Formula  Symmetry  Case  Theory  Remark  Result
CrCoPt6  Fm-3m  (211)-oriented surface  ML-DFT-r2SCAN  -  electron work function 5.00 eV
Ru2Si(001) [Pnma]/SiO2(01-11) [P3221]  -  -  ML-r2SCAN+rVV10  this method failed a lab check  interface separation energy 1.55 J/m2
In2Ga  P21/m  -  ML-DFT-r2SCAN  -  modulus of rigidity 9.1 GPa
Si0.62Al0.27P0.07Mg0.04O1.86 glass  -  -  ML-DFT-r2SCAN  a learned potential made the glass  total dielectric constant (electronic + ionic) 4.68
Bi4MnS7  C2/m  -  ML-DFT-HSE06  -  estimated VBM–CBM gap 1.47 eV
indium in aluminum at 500 K  -  -  ML-DFT-r2SCAN  -  segregation free energy at grain boundaries (ΔF_seg) -0.51 eV
amorphous In48Sb41Al11 oxide  -  -  ML-r2SCAN+rVV10  a learned potential made the glass  mass per unit volume 6.22 g/cm^3
SrAgSn4  P21/m  (102)-oriented surface  ML-BEEF-vdW, on RPBE's structures  -  E_ads(O) from BEEF-vdW -0.27 eV